| compound | space group | theory | remark | result |
|---|---|---|---|---|
| InSb3S6 | P21/m | ML-r²SCAN and r²SCAN+rVV10 | - | static dielectric constant ε0 33.8 |
| VN(100)/1L GaS | - | ML-r²SCAN+rVV10 | - | unrelaxed work of separation W_sep 0.49 J/m2 |
| Zr₀.₄₄Hf₀.₄B₀.₁₆O₀.₉₀₁N₀.₆₈ glass | - | ML-r²SCAN+rVV10 | a learned potential made the glass | mass density 7.10 g/cm^3 |
| FeZn₁₃/Si(110) metal-semiconductor junction | - | ML-r²SCAN with HSE06 band edges | this method failed a lab check | n-type barrier height 0.57 eV |